compound; symmetry; system; theory; remark; result
V₄CrIr₅; P4/mmm; (102) surface; ML-r2SCAN; -; γ_surf 2.77 J m⁻²
La₃In/diamond(001) stack; -; -; ML-r2SCAN with HSE06 band edges; this method failed a lab check; electron injection barrier 4.35 eV